Estimates for ideal, clean interfaces

a film of 6H SiC(0001)B on Pnnm FeAs2(001) was studied in ML-r²SCAN+rVV10, where its W_sep equals 3.12 J/m^2.
Within ML-r²SCAN+rVV10, a film of P6_3/m Ti3Se4(10-10) on Fm-3m Pt(111) is found to have a W_sep of 2.44 J/m^2.
Fm-3m SnF3(111) on I-42d MgSiAs2(100) was studied in ML-r²SCAN+rVV10, where its W_sep equals 1.21 J/m^2.
Within ML-r²SCAN+rVV10, Fm-3m Pt(110) on R-3m TlErS2(0001) (remark: this method failed a lab check: work of separation) is found to have a W_sep of 1.29 J/m^2.
a film of Pnma CaH2(100) on Pnma Ca2GeO4(100) was studied in ML-r²SCAN+rVV10, where its W_sep equals 0.75 J/m^2.
the diamond-type C(111)–W(110) interface was studied in ML-r²SCAN+rVV10 (remark: this method failed its lab check), where its W_sep equals 2.97 J/m^2.
P63mc CdS(11-20) on P21/c La2SiO5(100) was studied in ML-r²SCAN+rVV10, where its W_sep equals 0.84 J/m^2.
Within ML-r²SCAN+rVV10, a film of Pmmn Cu3Sn(100) on P6_3/mmc MoTe2(0001) (remark: this method failed a lab check: work of separation) is found to have a W_sep of 0.5 J/m^2.
Within ML-r²SCAN+rVV10, a film of I4/mcm Ni2B(110) on P-31m PbSb2O6(10-11) (remark: this method failed a lab check: work of separation) is found to have a W_sep of 2 J/m^2.
Within ML-r²SCAN+rVV10, a film of P4/mbm Ta3B2(110) on Fd-3m ScNi2(111) is found to have a W_sep of 4.75 J/m^2.
Within ML-r²SCAN+rVV10, a film of Ama2 Sr2SnS4(100) on Fm-3m SrF2(110) is found to have a W_sep of 0.63 J/m^2.
Within ML-r²SCAN+rVV10, a film of Cmm2 V2MoO8(010) on P2_1/c LaTaO4(001) is found to have a W_sep of 1.17 J/m^2.